Machine-learning estimates for real and hypothetical materials (not calculations)

[ML-r2SCAN+rVV10] cubic ZrIr3(111) covered by WC-type MoP(0001): contact potential difference Φ(MoP) − Φ(ZrIr3) = -0.50 eV
[ML-r2SCAN+rVV10] orthorhombic TiSi(110) covered by delafossite PtCoO2(01-12): contact potential difference Φ(PtCoO2) − Φ(TiSi) = 1.00 eV
[ML-r2SCAN+rVV10] orthorhombic Pd2B(010) covered by hexagonal Ti2AlC(0001): contact potential difference Φ(Ti2AlC) − Φ(Pd2B) = 0.20 eV
[ML-r2SCAN+rVV10] I4/mmm HfH2(101) on P63/mmc Cr2AlC(0001): contact potential difference Φ(HfH2) − Φ(Cr2AlC) = -0.94 eV
[ML-r2SCAN+rVV10] fcc Pt(111) covered by trigonal Ti3O(0001), fit 2: contact potential difference Φ(Ti3O) − Φ(Pt) = -1.11 eV
[ML-r2SCAN+rVV10] orthorhombic Pd3Te2(110) covered by orthorhombic W2C(101): contact potential difference Φ(W2C) − Φ(Pd3Te2) = -0.58 eV
[ML-r2SCAN+rVV10] cubic LaMg2(110) covered by C15 MgCu2(110): contact potential difference Φ(MgCu2) − Φ(LaMg2) = 1.01 eV
[ML-r2SCAN+rVV10] Pm-3m ErMg(110) on Fm-3m Rh2P(111): contact potential difference Φ(ErMg) − Φ(Rh2P) = -0.86 eV